| compound | space group | system | functional | remark | result |
|---|---|---|---|---|---|
| Ho4NiGa12 | Im-3m | pair of Ga_Ni and Ni_Ga antisite defects, charge: 0 | ML-DFT-r2SCAN | - | swap energy ΔE_swap for two nearby atoms 1.70 eV |
| Pd6SiBi2 | Immm | - | ML-DFT-r2SCAN | - | bulk modulus 122 GPa |
| BiMgTaO5 | P21/c | (110) surface | ML-DFT-r2SCAN | - | specific surface energy 0.89 J/m² |
| CrFeTe5Pt2Se | Cc | - | ML-r2SCAN+rVV10 | - | bulk modulus 65 GPa |
| antimony on diamond(001) | - | - | ML-DFT-r2SCAN | - | areal energy density of the interface 4.17 J/m² |
| Zn2HgTe3 | Cc | (101) facet | ML-r2SCAN+rVV10 | - | specific surface energy 0.37 J/m² |
| non-crystalline Lu0.72Bi0.28O1.5 | - | - | ML-r2SCAN+rVV10 | a learned potential made the glass | Young's modulus 86 GPa |
| Zn2HfO4 | C2/m | - | ML-DFT-r2SCAN | - | ε∞ 3.87 |
| Na2ReBr4Cl2 | C2/m | at 300 K | ML-r2SCAN+rVV10 | - | isotopically pure lattice thermal conductivity 0.68 W/(m K) |
| Ba2NiGe3 | Fmmm | - | ML-DFT-r2SCAN | - | shear modulus G 33.2 GPa |
| amorphous Ag35Ga12Se42Te11 | - | - | ML-r2SCAN+rVV10 | a learned potential made the glass | density ρ 6.42 g cm⁻³ |
| Li3Y(BO3)2 | P2_1/c | - | ML-PBE0 | - | total (electronic + ionic) dielectric constant 8.6 |
| TiB2As4O11 | C2 | - | ML-DFT-HSE06 | without LO-TO splitting | maximum zone-center phonon frequency (no LO-TO splitting) 1314 cm-1 |
| YAu on aluminum phosphide (110) | - | - | ML-DFT-r2SCAN | - | areal energy density of the interface -0.02 J/m² |
| Hf3AlRuWC2 | P-6m2 | - | ML-DFT-r2SCAN | - | heat of formation -0.62 eV/atom |
| Ga4Sb3Se4 | P312 | point defect V_Ga, in the growth that favours it most | ML-r2SCAN+rVV10 with HSE06 band edges | further charges may be stable | midgap formation energy 1.45 eV |